Crystal  Space group  Theory  Formation energy per atom [eV/atom]
AlCuZn  Pmmn  ML-r2SCAN meta-GGA  -0.08